ML-r²SCAN predicts that MnTl3Ni3O8 (R-3) has an estimated E_gap of 0.12 eV. ML-r2SCAN+U predicts that Na11V4O16 (No. 6) has an estimated E_gap of 1.40 eV. ML-r2SCAN+rVV10 gives Sc4Ge3Se (P2/c) an estimated E_gap of 0.00 eV. ML-r2SCAN+U predicts that GaAs3O6 (Cmc21) has an estimated E_gap of 3.77 eV. ML-r²SCAN predicts that KBaAlF6 (No. 74) has an estimated E_gap of 7.65 eV. ML-r2SCAN+rVV10 gives Ga2Mo3Cl4O9 (No. 14) an estimated E_gap of 1.30 eV. ML-r2SCAN+rVV10 predicts that MgSiO2(TeO3) (No. 2) has an estimated E_gap of 4.16 eV. ML-r²SCAN predicts that CrMo7Te16 (No. 2) has an estimated E_gap of 0.00 eV.